Machine-learning estimates, not calculations

SiGe, ordered as zinc blende (the real alloy is random), interstitial Cr next to interstitial O by ML-HSE06 -> charge-conserving binding energy for Cr_i(0) + O_i(0) → Cr_i–O_i(0) 0.54 eV
silicon, O atom at an interstitial site beside interstitial Ni by estimated HSE06 -> energy released by the reaction Ni_i(0) + O_i(0) → Ni_i–O_i(0) 0.36 eV
wurtzite AlN (space group P63mc), P at a site normally held by Al with Cd on the Al sublattice as its nearest neighbour by ML-predicted HSE06 -> binding energy of the complex formed via Cd_Al(-1) + P_Al(+2) → Cd_Al–P_Al(+1) 1.27 eV
wurtzite GaN, S at a site normally held by N directly beside an empty Ga lattice site by ML-HSE06 -> binding energy of the complex formed via S_N(+1) + v_Ga(0) → S_N–v_Ga(+1) 1.83 eV
hexagonal La2O3, K_La-Re_La pair by ML-HSE06 -> binding energy (positive if they attract) (K_La(-2) + Re_La(+3) → K_La–Re_La(+1)) 1.11 eV
monoclinic HfO2 (space group P21/c), Ba in place of one Hf atom next to a N interstitial by estimated HSE06 -> binding energy with the Fermi level at the host's own trapped hole's level 0.54 eV
alpha-quartz GeO2 (space group P3121), Hf on Ge's site next to interstitial Na by ML-predicted HSE06 -> binding energy (positive if they attract) (Fermi level at mid-gap) 0.22 eV
zinc-blende GaP, complex of a C interstitial and a Na_i interstitial by surrogate HSE06 -> binding energy evaluated at the valence band's top -0.07 eV